F-43m SiGe (110)/I-42d CdSnAs2 (100) by ML-r2SCAN+rVV10 (remark: this method failed a lab check) -> W_sep 1.3 J m⁻²